Estimated by a model fitted to DFT

According to ML-HSE06, F on O's site next to O on Zr's site in monoclinic ZrO2 (remark: shallow levels aren't counted) has a transition level above valence band (-1/-2) of 3.98 eV. At the estimated HSE06 level, La on the Al site next to a vacant Al site in zinc-blende AlAs (F-43m) (remark: shallow levels aren't counted) shows a +1/0 level, VBM-referenced of 0.14 eV. At the ML-estimated HSE06 level, a complex of lithium on the gallium site and yttrium replacing a gallium atom in wurtzite GaN (P63mc) (remark: shallow levels aren't counted) shows a ε(-1/-2) − E_V of 1.25 eV. According to ML-predicted HSE06, the nearest-neighbour configuration of the Nb_Y substitutional defect and one Sb atom in place of a host Y atom in bixbyite Y2O3 (remark: shallow levels aren't counted) has a position of the +1/0 level above the VBM of 4.09 eV. At the surrogate HSE06 level, Be at a site normally held by B paired with interstitial O at nearest-neighbour distance in h-BN (P63/mmc) (remark: shallow levels aren't counted) shows a position of the +1/0 level above the VBM of 0.45 eV. At the surrogate HSE06 level, a nearest-neighbor pair of a F interstitial and a C vacancy in 4H-SiC (remark: shallow levels aren't counted) shows an energy of the +3/+2 transition above the valence band top of 0.43 eV. According to ML-predicted HSE06, the nearest-neighbour configuration of the B_Al substitutional defect and a single Zr atom replacing Al in theta-Al2O3 (remark: shallow levels aren't counted) has a transition level above valence band (+1/0) of 5.16 eV. At the surrogate HSE06 level, an Ag_Si substitution next to a Cu atom at an interstitial site in silicon (remark: shallow levels aren't counted) shows a transition level above valence band (+1/0) of 0.41 eV. According to surrogate HSE06, a complex of substitutional Lu on the Hf sublattice and an Y atom occupying a Hf site in HfO2 (Pca21) (remark: shallow levels aren't counted) has a transition level above valence band (+2/+1) of 0.39 eV. According to estimated HSE06, As on O's site next to Ti on Si's site in HfSiO4 (I41/amd) (remark: shallow levels aren't counted) has a ε(0/-1) referenced to the valence band edge of 3.14 eV. According to ML-HSE06, a complex of a Na_Sn substitution and substitutional Si on the O sublattice in tetragonal SnO (remark: shallow levels aren't counted) has a thermodynamic charge transition level (+5/+3) from the valence band of 0.45 eV. At the ML-estimated HSE06 level, a complex of a V_Si vacancy and a Na atom at an interstitial site in α-quartz SiO2 (remark: shallow levels aren't counted) shows a -1/-2 ionization level above the VBM of 4.41 eV.